crystal, space group, theory, A^U
orthorhombic Ti2CaB2, Fddd, ML-r²SCAN, 0.96
Li2CdSnSe2S2, C2, ML-r2SCAN+rVV10, 1.10
tetragonal CrSrBa2O, P4/mmm, ML-r2SCAN+rVV10, 0.40
orthorhombic In3GaNb12, Pmmm, ML-r²SCAN, 2.00
Ba2CaNpO6, P21/c, ML-r²SCAN, 0.164
Sc2ZnSi, P4/mmm, ML-r²SCAN, 1.68
trigonal Tl2Hf3Li2NaRbF18, P-31c, ML-r²SCAN, 0.70
Hf8Th3SiSe4, Cmcm, ML-r²SCAN, 0.32